# Surrogate-model predictions (not simulated directly)

Formula & Method & Remark & ΦBn [eV] \\
\hline
I4/mmm TiAl3(112) on P41212 TeO2(100) & ML-r2SCAN+rVV10 with HSE06 band edges & this method failed a lab check & 1.62 \\
Cu(100)/Zn2SnO4(010) [spinel (110)] contact & ML-r2SCAN+rVV10 with HSE06 band edges & this method failed a lab check & 0.51 \\
I41md TaAs(001) on Ia-3 Y2O3(110) & ML-r2SCAN+rVV10 with HSE06 band edges & this method failed a lab check & 1.21 \\
MoP(10-10)/CdF2(110) contact & ML-r2SCAN+rVV10 with HSE06 band edges & this method failed a lab check & 0.93 \\
Ti4O5(100)/ScTaO4(010) contact & ML-r2SCAN+rVV10 with HSE06 band edges & this method failed a lab check & 0.98 \\
Pm-3m ThRh3(100) on Fm-3m Ba2MgWO6(111) & ML-r2SCAN+rVV10 with HSE06 band edges & this method failed a lab check & 0.71 \\
PaN(111)/tetragonal BaTiO3(210) contact & ML-r2SCAN+rVV10 with HSE06 band edges & this method failed a lab check & 0.05 \\
P63/mmc NiAs(10-10) on P-4m2 InGaAs2(001) [zincblende (100)] & ML-r2SCAN+rVV10 with HSE06 band edges & this method failed a lab check & 0.27 \\
HfIr3(111)/AlPO4(0001) contact & ML-r2SCAN+rVV10 with HSE06 band edges & this method failed a lab check & 3.14 \\
RhTe(10-10)/InPO4(112) contact & ML-r2SCAN+rVV10 with HSE06 band edges & this method failed a lab check & 1.54 \\
Mo3Te4(10-11)/MoSe2(0001) contact & ML-r2SCAN+rVV10 with HSE06 band edges & this method failed a lab check & 0.82 \\
Ta2Se(001)/polar orthorhombic ZrO2(210) contact & ML-r2SCAN+rVV10 with HSE06 band edges & this method failed a lab check & 2.21 \\
TiN(100)/Li2O(111) contact & ML-r2SCAN+rVV10 with HSE06 band edges & this method failed a lab check & 2.95 \\
WN(10-10)/GaSe(0001) (P6_3/mmc) contact & ML-r2SCAN+rVV10 with HSE06 band edges & this method failed a lab check & 1.34 \\
PrHg(110)/La2Si2O7(011) contact & ML-r2SCAN+rVV10 with HSE06 band edges & this method failed a lab check; 4f levels left out & 2.04 \\
HoMg(100)/SnF4(001) contact, lattice match 2 & ML-r2SCAN+rVV10 with HSE06 band edges & this method failed a lab check; 4f levels left out & -0.07 \\
Ti5Si3(10-10)/BaZrO3(100) contact & ML-r2SCAN+rVV10 with HSE06 band edges & this method failed a lab check & 0.50 \\
Ti5Si3(0001)/BaF2(111) contact & ML-r2SCAN+rVV10 with HSE06 band edges & this method failed a lab check & 1.68 \\
Co2FeGa(110)/Si(110) contact, lattice match 2 & ML-r2SCAN+rVV10 with HSE06 band edges & this method failed a lab check & 0.46 \\
YSi(001)/hexagonal BN(0001) contact & ML-r2SCAN+rVV10 with HSE06 band edges & this method failed a lab check & 1.35 \\
I-43d Cu15Si4(110) on R3m MoS2(0001) & ML-r2SCAN+rVV10 with HSE06 band edges & this method failed a lab check & 0.49 \\
Ti8C5(01-12)/CuInSe2(101) contact & ML-r2SCAN+rVV10 with HSE06 band edges & this method failed a lab check & -0.09 \\
Al(100)/CuBSe2(103) contact & ML-r2SCAN+rVV10 with HSE06 band edges & this method failed a lab check & 1.46 \\
Nb5N6(10-12)/LaVO4(011) contact & ML-r2SCAN+rVV10 with HSE06 band edges & this method failed a lab check & 0.66 \\